Neural-network predictions (not calculations).

ML-r²SCAN+rVV10 with HSE06 band edges predicts that F-43m BAs(111)B on F-43m GaP(110) has a VBO (BAs − GaP) of 0.74 eV.
ML-r²SCAN+rVV10 with HSE06 band edges predicts that the NaBr(100)/Ca₂Pt₃O₈(0001) heterointerface has a VBO (NaBr − Ca₂Pt₃O₈) of -1.41 eV.
ML-r²SCAN+rVV10 with HSE06 band edges predicts that the SiGe(110)/G-type Pr₂Si₂O₇(001) heterointerface (remark: 4f levels left out) has a VBO (SiGe − Pr₂Si₂O₇) of 4.06 eV.
ML-r²SCAN+rVV10 with HSE06 band edges predicts that Im-3 IrAs3(100) on P-3m1 Ba3MgNb2O9(11-20) has a VBO (IrAs₃ − Ba₃MgNb₂O₉) of 3.85 eV.
ML-r²SCAN+rVV10 with HSE06 band edges predicts that the PbS(110)/Rb₂TeCl₆(110) heterointerface has a VBO (PbS − Rb₂TeCl₆) of 2.37 eV.
ML-r²SCAN+rVV10 with HSE06 band edges predicts that the Bi₂In₄S₉(001)/BaSnF₆(112̄0) heterointerface has a VBO (Bi₂In₄S₉ − BaSnF₆) of 5.13 eV.
ML-r²SCAN+rVV10 with HSE06 band edges predicts that the KCl(100)/CuAlSe₂(101) heterointerface has a VBO (KCl − CuAlSe₂) of -2.64 eV.
ML-r²SCAN+rVV10 with HSE06 band edges predicts that the LaLuO₃(100)/CaCN₂(112̄0) heterointerface has a VBO (LaLuO₃ − CaCN₂) of -0.85 eV.